Estimates, from a fitted model

Table. ML-estimated electron affinity [eV].
Cu2CsGeSe4, 3.49
HgAl2CaTe5, 4.17
Al3In10Sb13, 4.16
P-3m1 Zr0.837Al0.093Se2, 5.03
Ga5Sb3As2, 4.18
Br2C2F8N4S2Se, 3.48
MnHgS2, 4.00
Sn3Ag6Sc2Ba3S15, 3.66
Pm-3m CsPd, 1.55
Ca0.97Cu0.03Te, 2.92
ZnH5N2CCl3, 2.54
Zn0.89Sn1.11N2, 4.63
BaCsF3, -0.60
Zn2O, 4.02
BeK8Cs2P4, 1.04
CeS1.8P0.2, 3.54